Learned estimates of DFT results for materials that may not exist (not simulated directly):

[ML-r2SCAN] orthorhombic SnHgAg₂S₄ (Pmn2₁, #31): electronic permittivity = 8.01
[ML-r2SCAN on a learned potential's paths] SrCd2Ge2 (I4/mmm), Sr migration by the vacancy mechanism, path: the easiest: migration barrier = 1.99 eV
[ML-r2SCAN] Fe2Co4GaAl (P3m1): energy of formation = -0.29 eV per atom
[ML-r2SCAN with HSE06 band edges] orthorhombic CdCsP₃O₉ (Pnma, #62), hydrogen interstitial defect, in the growth regime where the defect forms most readily (remark: further charges may be stable): formation energy with Fermi level in mid gap = 1.22 eV
[ML-HSE06] (101)-oriented orthorhombic CoAsO₄ surface (Pnma, #62), from the bulk band edges: ionization potential = 9.36 eV
[ML-r2SCAN] tetragonal Sm₈Ca₇SrAs₈ (I4/mmm, #139): plasma energy in r2SCAN = 2.03 eV
[ML-r2SCAN+rVV10] HfIr₃(111)/Hf₂S(0001) stack (remark: this method failed a lab check): work of separation = 5.40 J/m²
[ML-HSE06 with spin–orbit coupling] Al0.0625Ga0.9375Sb/InAs0.125P0.3125Sb0.5625 on GaSb(001) (remark: this method failed a lab check): electron barrier from the first layer into the second = -0.50 eV
[ML-r2SCAN+rVV10] Cs4La3YS8 (R-3m): predicted band gap = 2.60 eV
[ML-r2SCAN] monoclinic Al₂GdTa₂ (C2/m, #12): energy of formation = -0.24 eV per atom
[ML-HSE06 with spin–orbit coupling] In₀.₁₈₇₅Al₀.₂₅Ga₀.₅₆₂₅As/ZnSeTe (Te content 12.5%) heterostructure, strained to ZnSe₀.₈₁₂₅Te₀.₁₈₇₅ (110) (remark: this method failed a lab check): hole barrier from the first layer into the second = 0.66 eV
[ML-r2SCAN+rVV10] Si-Al-O-N glass (cation ratio Si:Al = 54:46, N/(N+O) = 0.47) (remark: a learned potential made the glass): formation energy = -2.11 eV/atom
[ML-r2SCAN+rVV10] WSe₂ monolayer on a Re(0001) electrode: unrelaxed work of separation = 1.17 J/m²
[ML-r2SCAN] tetragonal Bi₄Pt₂Sr (P4₂/mnm, #136), neutral bismuth vacancy defect, bismuth chemical potential at its upper limit: defect formation energy = 0.94 eV
[ML-r2SCAN] Ra3Al4O9 (P-1): static permittivity = 10.2
[ML-r2SCAN] Ta8Ti4In6C9 (P-62c), (0001) surface: work function = 4.13 eV
[ML-HSE06 with spin–orbit coupling] In₀.₁₈₇₅Ga₀.₈₁₂₅As₀.₅P₀.₅/Zn₀.₂₅Cd₀.₂₅Mg₀.₅S heterostructure, strained to InP (001) (remark: this method failed a lab check): hole barrier from the first layer into the second = 1.66 eV
[ML-r2SCAN] non-crystalline Ir–Ni–B–P (35 at.% Ir, 30 at.% Ni, 20 at.% B and 15 at.% P) (remark: a learned potential made the glass; the modulus is about 15% above a fully relaxed glass's): Young's modulus = 144 GPa
[ML-r2SCAN with HSE06 band edges] V₂B₃ deposited on SiGe(110) (remark: this method failed a lab check): electron barrier = 0.66 eV
[ML-r2SCAN+rVV10 with HSE06 band edges] monolayer WSe2 on 1T-TaSe2 (remark: this method failed a lab check): electron barrier = 1.43 eV
[an ML model of a learned potential] Ge–Sb–Se–S glass (14 at.% Ge, 15 at.% Sb, 55 at.% Se and 16 at.% S): density = 4.20 g/cm³
[ML-r2SCAN+rVV10] Sm(0001)/CdCl₂(0001) stack, lattice match 2 (remark: this method failed a lab check): work of separation = 1.48 J/m²
[ML-r2SCAN+rVV10] cubic FeTeSe (P2₁3, #198): plasma frequency = 1.17 eV
[ML-r2SCAN] hexagonal GaY₂C (P6₃/mmc, #194): resistivity at 300 K = 86 μΩ cm
[ML-r2SCAN] monoclinic PbHfTi₂O₈ (Cm, #8): mean electron mass = 1.06 electron masses
[ML-r2SCAN] trigonal Mo₃Ta₆U₂C₈Se (P3m1, #156) (remark: without LO-TO splitting): top optical phonon = 707 cm⁻¹
[ML-r2SCAN] (210)-oriented tetragonal ZrHf₂O₆ surface (P4₂/mnm, #136), from the bulk band edges: ionization potential = 7.05 eV
[ML-r2SCAN] orthorhombic AuSrBa (Pbca, #61): plasma frequency = 1.95 eV
[ML-r2SCAN] (131)-oriented monoclinic SnIn₈Ag₃ surface (C2, #5): surface energy = 0.50 J/m²
[ML-r2SCAN+rVV10] monoclinic ZrTl₂TeS₂ (P2₁/m, #11): mean electron mass = 0.80 electron masses
[ML-r2SCAN with HSE06's shift] amorphous Al49Hf44Y7 oxide (remark: a learned potential made the glass; this method failed a lab check): predicted Tauc gap = 5.76 eV
[ML-r2SCAN on a learned potential's paths] tetragonal Pd₈Ti (I4/mmm, #139), vacancy-mediated palladium self-diffusion, path: the easiest: migration barrier = 0.94 eV